Estimates from a network trained on simulations

Formula & Symmetry & Method & Result \\
\hline
monoclinic Li₂V₄Si₃Ag₃O₁₂ & C2/c & ML-HSE06, on the structure from r2SCAN+U, of the electrons alone, at long wavelengths & RI 2.10 \\
AsO(SO4) & P-1 & ML-r2SCAN & average volume per atom 12.4 Å³/atom \\